## WNi4 on InAlAs2(001)
ML-DFT-r2SCAN results
interfacial energy γ: 0.80 J m⁻²

## Zr3Cu4Si2 on Ga2AsSb(001)
ML-DFT-r2SCAN results
interfacial energy γ: 0.37 J m⁻²

## IrSi/BeTe(001)
ML-DFT-r2SCAN results
interfacial energy γ: 1.62 J m⁻²

## Ru₂B₃/β-Ga₂O₃(001)
ML-DFT-r2SCAN results
interfacial energy γ: 1.27 J m⁻²

## PdGa₅/GaN(101̄0)
ML-DFT-r2SCAN results
interfacial energy γ: 0.97 J m⁻²

## ScCu/ZnO(0001̄)
ML-DFT-r2SCAN results
interfacial energy γ: -5.26 J m⁻²

## RhIn on InAs(110)
ML-DFT-r2SCAN results
interfacial energy γ: 0.74 J m⁻²

## LaRu₂/AlGaN₂(0001̄)
ML-DFT-r2SCAN results
interfacial energy γ: 0.33 J m⁻²

## HfSi/AlN(0001̄)
ML-DFT-r2SCAN results
interfacial energy γ: 2.31 J m⁻²

## W₅Si₃/Si(001), with Ag segregation
ML-DFT-r2SCAN results
interfacial energy γ: 1.53 J m⁻²

## VRh₃/BeTe(001)
ML-DFT-r2SCAN results
interfacial energy γ: 0.85 J m⁻²

## Mo₅Si₃/InP(110)
ML-DFT-r2SCAN results
interfacial energy γ: 1.44 J m⁻²